Predictions of a model fitted to DFT for known or invented materials (not simulated directly).

When Te on Ta's site in Cu3TaTe4 in Fmm2 (in the growth that favours it most) is calculated with ML-r2SCAN+rVV10 with HSE06 band edges (remark: further charges may be stable), the defect formation energy with EF halfway between the VBM and CBM is 1.63 eV. When As_Se in AlTl2InSeS3 in C2, monoclinic (Δμ at the growth limit of lowest defect ΔHf) is calculated with ML-r2SCAN+rVV10 with HSE06 band edges (remark: further charges may be stable), the defect formation energy with EF halfway between the VBM and CBM is 0.60 eV. When H_i in Bi2Si2O7 in C2/m, monoclinic is calculated with an ML model of the study of a defect (r2SCAN, against HSE06's band edges) (remark: further charges may be stable), the formation energy of the defect with the Fermi level at mid-gap, under growth conditions that favour it is 0.45 eV. When Zn_i in ZrSn2O6 in P-31m, trigonal is calculated with an ML model of the study of a defect (r2SCAN, against HSE06's band edges, with one trapped carrier's self-interaction removed) (remark: further charges may be stable), the formation energy of the defect with the Fermi level at mid-gap, under growth conditions that favour it is -0.42 eV.